Machine-learning estimates, not calculations

bixbyite In2O3 (Ia-3), Mn on In's site next to a vacancy of In
functional: ML-estimated HSE06
pair binding energy for (Mn_{In}–V_{In})^•• from Mn_{In}^• + V_{In}^• (> 0 is attractive): 0.54 eV

HfZrO4 (Pc), Mg on Hf's site next to Zr on O's site, an ordered alloy
functional: ML-HSE06
remark: shallow levels aren't counted
(+2/+4) thermodynamic transition level above the valence band edge: 2.71 eV